# Approximate values from a learned model

ML-r²SCAN+U predicts that Zr₄Hg₃P₄W₃O₃₀ (P1, #1) has a predicted band gap of 2.9 eV. ML-DFT (r2SCAN) gives Lu₅Zr₂TiN₈ (C2/m, #12) a shear modulus of 167 GPa. ML-DFT (r2SCAN) predicts that a-In₀.₃₂Si₀.₂₆Ge₀.₂₄Ga₀.₁₈O₁.₇₅ (remark: a learned potential made the glass) has a static dielectric constant of 9. ML-r²SCAN+D3 gives a-As₁₇Ge₆S₁₇Se₆₀ (remark: a learned potential made the glass) a predicted gap without tail states of 1.8 eV. an ML model of the study of adsorption in HSE06+D4 (starting from r²SCAN's structures) predicts that the (10-10) YScGe₃ surface (P6₃/mmc, #194) has an adsorption energy of N by HSE06+D4 of -0.6 eV. ML-DFT (r2SCAN) predicts that ScRh₂ (Fd-3m, #227) has a shear modulus of 77 GPa. ML-DFT (r2SCAN) predicts that HfLu on amorphous ZrO2 (remark: a learned potential made the glass; this method failed a lab check) has an effective work function of 3.6 eV. ML-r²SCAN with HSE06 band edges predicts that the point defect Caᵢ in RaCa(CO₃)₂ (P321, #150) (at the defect's most favorable μ limit) (remark: further charges may be stable) has a formation energy with Fermi level in mid gap of 3.4 eV. ML-r²SCAN+rVV10 with HSE06 band edges predicts that the hexagonal MoSe₂(0001)/perovskite CaSnO₃(010) interface has a valence offset (film less substrate) of 1.6 eV. ML-r²SCAN+rVV10 predicts that the Ir(111)/PdSi(011) interface (remark: this method failed a lab check) has a work of separation of 3.8 J/m². ML-r²SCAN+rVV10 predicts that Ca₂H₃₄C₁₅N₁₄O₂ (P2₁, #4) has a formation energy of -0.3 eV/atom. ML-hybrid DFT (HSE06) gives KBiHgBr₆ (P312, #149) a predicted band gap of 3.4 eV. ML-r²SCAN+rVV10 gives a graphite contact to ML MoSSe (S side down) a unrelaxed work of separation of 0.3 J/m². ML-r²SCAN with HSE06 band edges predicts that YIr₂ on a GaN(000-1) substrate (remark: this method failed a lab check) has an electron barrier of 0.3 eV. ML-r²SCAN+rVV10 predicts that a-Ge₃₇S₄₇Te₁₆ (remark: a learned potential made the glass) has a formation energy of -0.2 eV/atom. ML-hybrid DFT (HSE06) predicts that SbO(PO₄) (Pnma, #62) has an electronic permittivity of 2.8. ML-DFT (r2SCAN) predicts that SrAl2PoSe7 (P42/mmc) has an electronic permittivity of 8. ML-r²SCAN+rVV10 gives Ba2CaTe3 (P-3m1) a formation energy of -2.0 eV/atom. ML-DFT-PBEsol predicts that MgW2 (P63/mmc) has a resistivity at 300 K of 25 μΩ cm. ML-DFT (r2SCAN) predicts that Hf7U14Mn3Co (P21) has a formation energy of 0.0 eV/atom. ML-DFT (r2SCAN) gives the (112) SrCa₂LaPd surface (P4/mmm, #123) a surface energy of 0.6 J/m2. ML-DFT (r2SCAN) gives Pt₂Si on an AlGaAs₂(110) substrate an interface energy of 0.7 J/m². an ML model of a learned potential predicts that a-As₃₀S₃₄Se₂₄Si₁₂ has a density of 3.1 g/cm³. ML-DFT (r2SCAN) gives the (10-10) Re₂As surface (P6₃/mmc, #194) a work function of 4.9 eV.